Surrogate-model predictions for known or invented materials.

melt-quenched amorphous 82.6SnO₂·8.7P₂O₅·8.7GeO₂
functional: ML-DFT (r2SCAN)
remark: a learned potential made the glass
ε(0): 12

monoclinic Li₄Ga₆TcMo₂Ir₂ [P2/m]
functional: ML-PBEsol + SOC
resistivity ρ at 300 K: 39 μΩ-cm

monoclinic ZnW₂O₇ [C2/c]
functional: ML-hybrid DFT (HSE06)
predicted electronic band gap: 4.1 eV

orthorhombic Ag(O₂)F [Pmn2₁]
functional: ML-DFT (r2SCAN)
CBM effective mass: 2.6 m_0